# Surrogate-model predictions

With ML-r2SCAN+rVV10 with HSE06 band edges, we obtain for Nd(Cd) in ordered CdSe0.25S0.75 in Pmn2_1 (in the growth that favours it most) (remark: further charges may be stable) a formation energy in the 0 charge state with the Fermi level at the valence band maximum of 1.47 eV.